Estimated by a model fitted to DFT

monoclinic ZrO2, complex of interstitial H and Mo incorporated on the Zr sublattice by surrogate HSE06 hybrid DFT (remark: shallow levels aren't counted) → (2-/3-) thermodynamic transition level above the valence band edge 5.21 eV
wurtzite GaN (P63mc, #186), complex of interstitial vanadium and Mo incorporated on the Ga sublattice by ML-estimated HSE06 hybrid DFT → binding energy E_b ((Mo_{Ga}–vanadium_{i})× formed from Mo_{Ga}× + vanadium_{i}×, positive = bound) 1.42 eV
α-quartz SiO2 (P3221, #154), complex of Nb incorporated on the Si sublattice and Ge incorporated on the Si sublattice by ML-predicted HSE06 hybrid DFT (remark: shallow levels aren't counted) → (-/2-) thermodynamic transition level above the valence band edge 7.68 eV
4H-SiC, diffusion of the Li_{C}-Va_{C} complex, q=+1 by ML-estimated r2SCAN meta-GGA → migration barrier 3.42 eV
diamond cubic Si, complex of interstitial Cr and a substitutional Ag impurity by ML-estimated HSE06 hybrid DFT → binding energy E_b ((Ag_{Si}–Cr_{i})• formed from Ag_{Si}× + Cr_{i}•, positive = bound) 1.03 eV
α-SnO (P4/nmm), Nb on Sn's site next to P on O's site by ML-HSE06 hybrid DFT → binding energy E_b (E_F at midgap, positive = bound) 0.51 eV
θ-Al2O3 (C2/m, #12), complex of interstitial N and Ta incorporated on the Al sublattice by ML-estimated HSE06 hybrid DFT → binding energy E_b (neutral pair from neutral constituents, positive = bound) 3.51 eV
HfO2 (Pca21), S on O's site next to interstitial H by surrogate HSE06 hybrid DFT → binding energy E_b ((S_{O}–H_{i})••• formed from S_{O}•• + H_{i}•, positive = bound) -0.02 eV
rutile SnO2, complex of a Sn-on-O antisite defect and Cl incorporated on the O sublattice by ML-estimated HSE06 hybrid DFT (remark: shallow levels aren't counted) → (3+/2+) thermodynamic transition level above the valence band edge 1.73 eV
wurtzite AlN, complex of Ge incorporated on the Al sublattice and Cl incorporated on the N sublattice by surrogate HSE06 hybrid DFT → binding energy E_b ((Cl_{N}–Ge_{Al})••• formed from Cl_{N}•• + Ge_{Al}•, positive = bound) -1.44 eV
cubic AlAs, complex of a vacant As site and K incorporated on the Al sublattice by ML-HSE06 hybrid DFT → binding energy E_b ((K_{Al}–Va_{As})•• formed from K_{Al}× + Va_{As}••, positive = bound) 2.69 eV
monoclinic Ga2O3, complex of interstitial Be and Mo incorporated on the Ga sublattice by surrogate HSE06 hybrid DFT (remark: shallow levels aren't counted) → (3+/2+) thermodynamic transition level below the conduction band edge 1.86 eV
InGaZnO4 (P2/m), Ge on Ga's site next to Mg on In's site, an ordered alloy by ML-HSE06 hybrid DFT (remark: shallow levels aren't counted) → (+/0) thermodynamic transition level above the valence band edge 0.16 eV
rhombohedral LaAlO3 (R-3c), Mg on Al's site next to interstitial F by estimated HSE06 hybrid DFT → binding energy E_b (E_F at midgap, positive = bound) 0.21 eV
2H-WS2, complex of Sn incorporated on the W sublattice and Sb incorporated on the W sublattice by ML-estimated HSE06 hybrid DFT → binding energy E_b (neutral pair from neutral constituents, positive = bound) -0.08 eV
InP (F-43m), S migration by the interstitial mechanism, zinc-blende, charge +1 by surrogate r2SCAN meta-GGA → migration barrier 1.14 eV
zircon (ZrSiO4), complex of interstitial K and Al incorporated on the Si sublattice by ML-HSE06 hybrid DFT (remark: shallow levels aren't counted) → (0/2-) thermodynamic transition level above the valence band edge 6.18 eV
beta-Si3N4 (P63/m), Mg on Si's site next to Zn on Si's site by estimated HSE06 hybrid DFT → binding energy E_b ((Mg_{Si}–Zn_{Si})′ formed from Mg_{Si}′ + Zn_{Si}×, positive = bound) 0.72 eV
ZnS (F-43m), Mo migration by the vacancy mechanism, zinc-blende, on Zn's site, paired with a vacancy of Zn, charge -1 by surrogate r2SCAN meta-GGA → migration barrier 1.68 eV
GeO2 (P42/mnm), I migration by the interstitial mechanism, rutile, charge +3 by estimated r2SCAN meta-GGA → migration barrier 1.61 eV
ordered Hf0.5Zr0.5O2 (Pc, #7), complex of P incorporated on the Hf sublattice and K incorporated on the Hf sublattice, ordered arrangement of the alloy atoms by estimated HSE06 hybrid DFT → binding energy E_b ((K_{Hf}–P_{Hf})′′′′ formed from K_{Hf}′′′ + P_{Hf}′, positive = bound) 0.35 eV
C-type Y2O3, complex of interstitial Na and Sb incorporated on the Y sublattice by ML-predicted HSE06 hybrid DFT (remark: shallow levels aren't counted) → (+/-) thermodynamic transition level above the valence band edge 4.38 eV